Surrogate-model predictions

formula & symmetry & case & functional & remark & result \\
\hline
zinc blende SiGe & F-43m, no. 216 & O–vacancy defect pair (O_Ge–Va_Si), long-range-ordered alloy & estimated HSE06 hybrid DFT & - & binding energy Eb (energy cost of separating the pair) for EF at midgap 2.59 eV \\
bixbyite In2O3 & Ia-3 & S on O's site next to interstitial H & ML-HSE06 hybrid DFT & shallow levels aren't counted & charge-state transition level (3+/5+) referenced to the VBM 0.53 eV \\
low quartz (SiO2) & - & Ba–Be defect pair (Ba_Si–Be_Si) & ML-predicted HSE06 hybrid DFT & shallow levels aren't counted & charge-state transition level (+/2+) referenced to the VBM 0.39 eV \\
polar orthorhombic HfO2 & Pca2_1, no. 29 & Al–B defect pair (Al_Hf–B_Hf) & estimated HSE06 hybrid DFT & shallow levels aren't counted & charge-state transition level (4-/2-) referenced to the VBM 5.56 eV \\
cubic Sc2O3 & Ia-3, no. 206 & W–vacancy defect pair (W_Sc–Va_Sc) & ML-HSE06 hybrid DFT & shallow levels aren't counted & charge-state transition level (0/3+) referenced to the VBM 0.99 eV \\
alpha-Al2O3 & R-3c & B on Al's site next to Si on Al's site & estimated HSE06 hybrid DFT & shallow levels aren't counted & charge-state transition level (3-/-) referenced to the VBM 7.51 eV \\
4H-SiC & P63mc & C on Si's site next to In on C's site & ML-predicted HSE06 hybrid DFT & shallow levels aren't counted & charge-state transition level (0/+) under the CBM 2.09 eV \\
Si & - & C–Si defect pair (C_i–Si_i) & ML-estimated HSE06 hybrid DFT & - & binding energy Eb (energy cost of separating the pair) for neutral defects 3.27 eV \\
zircon-type HfSiO4 & - & Sb–vacancy defect pair (Sb_Hf–Va_Hf) & surrogate HSE06 hybrid DFT & - & binding energy Eb (energy cost of separating the pair) for Sb_Hf⁺ + Va_Hf²⁻ → (Sb_Hf–Va_Hf)⁻ 0.75 eV \\
zinc blende BAs & - & Ge–Si defect pair (Ge_B–Si_As) & ML-estimated HSE06 hybrid DFT & - & binding energy Eb (energy cost of separating the pair) for Ge_B⁺ + Si_As⁻ → (Ge_B–Si_As)⁰ 0.67 eV \\
HfZrO4 & Pc & C on O's site next to interstitial Na, an ordered alloy & ML-predicted HSE06 hybrid DFT & - & binding energy Eb (energy cost of separating the pair) for EF at midgap -0.31 eV \\
monoclinic ZrO2 & P2_1/c, no. 14 & Mn–Y defect pair (Mn_Zr–Y_Zr) & estimated HSE06 hybrid DFT & shallow levels aren't counted & charge-state transition level (0/+) referenced to the VBM 0.76 eV \\
rutile SnO2 & - & Mo interstitial migration, charge state +1 & ML-r2SCAN meta-GGA & - & migration barrier 1.27 eV \\
GaSb & - & Be–Mg defect pair (Be_Ga–Mg_Ga) & ML-predicted HSE06 hybrid DFT & - & binding energy Eb (energy cost of separating the pair) for Be_Ga⁻ + Mg_Ga⁻ → (Be_Ga–Mg_Ga)²⁻ -0.21 eV \\
GaAs & - & F–Sn defect pair (F_As–Sn_Ga) & surrogate HSE06 hybrid DFT & shallow levels aren't counted & charge-state transition level (-/+) under the CBM 0.4 eV \\
cuprite Cu2O & - & C–H defect pair (C_Cu–H_i) & ML-estimated HSE06 hybrid DFT & - & binding energy Eb (energy cost of separating the pair) for neutral defects 2.12 eV \\